Estimates for ideal, clean interfaces

Q: What does ML-predicted r2SCAN+rVV10 give for CdS(100) [F-43m]/SrHCl(001) [P4/nmm]?
A: The work of separation is 0.57 J/m².